# Neural-network predictions for materials that may not exist (not calculations)

At the ML-r2SCAN, quasi-harmonic to first order level, YCoSi₂ (Cmcm, no. 63) shows a mean linear thermal expansion coefficient at 300 K from r2SCAN of 9.0 ppm/°C.
According to ML-r2SCAN, quasi-harmonic to first order, LuHfO3F (P21) has a mean linear thermal expansion coefficient at 300 K from r2SCAN of 6.9 ppm/°C.
According to ML-r2SCAN, quasi-harmonic to first order, LaV₂Fe₉ (R3̄m, no. 166) has a mean linear thermal expansion coefficient at 300 K from r2SCAN of 11.3 ppm/°C.
At the ML-r²SCAN level, ZnSnP₂ (zinc tin phosphide) (I4̄2d, no. 122) shows an average linear thermal expansion coefficient at 300 K of 6.1 ppm/°C.